Estimates for ideal, clean interfaces

P63/m Nb3S4(10-10) on Fddd TiSi2(111)
functional: ML-estimated r2SCAN+rVV10
ideal work of separation: 1.6 J/m^2

Cs(100) grown on Co2MnSn(100)
functional: ML-estimated r2SCAN+rVV10
ideal work of separation: 1 J/m^2

I-42m V3S(110) on Pm-3m Cu3Au(110)
functional: ML-estimated r2SCAN+rVV10
ideal work of separation: 2.7 J/m^2

Tl(0001) grown on Mo2N(001)
functional: ML-estimated r2SCAN+rVV10
ideal work of separation: 1.6 J/m^2

Co2Si(100) grown on rhombohedral GeTe(11-20)
functional: ML-estimated r2SCAN+rVV10
remark: this method failed a lab check: work of separation
ideal work of separation: 2.9 J/m^2

Fm-3m Au(110) on P63/mmc Ti(10-11)
functional: ML-estimated r2SCAN+rVV10
ideal work of separation: 4.1 J/m^2

I4/mmm Gd2BiO2(001) on Pm-3m ZrRh3(111)
functional: ML-estimated r2SCAN+rVV10
ideal work of separation: 3.1 J/m^2

PtSi(011) grown on Ag2SiS3(10-1)
functional: ML-estimated r2SCAN+rVV10
remark: this method failed a lab check: work of separation
ideal work of separation: 0.8 J/m^2

NaCl(100) grown on DyCl3(001)
functional: ML-estimated r2SCAN+rVV10
ideal work of separation: 0.2 J/m^2

Ni3Si(111) grown on Au(100)
functional: ML-estimated r2SCAN+rVV10
ideal work of separation: 3 J/m^2

RuO2(100) grown on MgF2(110)
functional: ML-estimated r2SCAN+rVV10
remark: this method failed a lab check: work of separation
ideal work of separation: 0.7 J/m^2

TaB2(0001) grown on CuBr(111)A
functional: ML-estimated r2SCAN+rVV10
remark: this method failed a lab check: work of separation
ideal work of separation: 1.6 J/m^2